Estimates, from a fitted model

In contrast, SnTi3 has an ML-estimated formation enthalpy of -0.29 eV/atom.
In contrast, GaNaO5W has an ML-estimated formation enthalpy of -2.34 eV/atom.
In contrast, Ho2N3 has an ML-estimated Debye temperature θ_D of 520 kelvin.
In contrast, Sb2ScTe has an ML-estimated lattice contribution to the thermal conductivity of 2.2 W/(m K).